AgIn3P2Te2 (P-4m2) | ML-r²SCAN+rVV10 (remark: without LO-TO splitting) | top optical phonon: 310 cm⁻¹
ordered Hf1.5Ti0.5Ru (P4/mmm, #123) | ML-HSE06 hybrid DFT | predicted band gap: 0.00 eV
LiVO2(OH)2 (P1, #1) | ML-HSE06 hybrid DFT | predicted band gap: 4.83 eV
Mg3MnTe4 (P-4m2, #115), (112) slab | ML-r2SCAN meta-GGA | ionization potential: 5.84 eV